Estimated by a model fitted to DFT

Crystal & Functional & Remark & Work of separation per unit area [J m⁻²] \\
\hline
PbBi2S4(001) [Pnma] grown on CsCl(100) [Pm-3m] & ML-predicted r2SCAN+rVV10 & - & 0.34 \\
Ag2BaGeS4(001) [I-42m] grown on KCl(100) [Fm-3m] & ML-predicted r2SCAN+rVV10 & - & 0.26 \\
ZnSe2(110) [Pa-3] grown on AgInTe2(110) [I-42d] & ML-predicted r2SCAN+rVV10 & - & 0.7 \\
Sb(0001) [R-3m] grown on ZnTe(110) [F-43m] & ML-predicted r2SCAN+rVV10 & this method failed a lab check: work of separation & 0.2 \\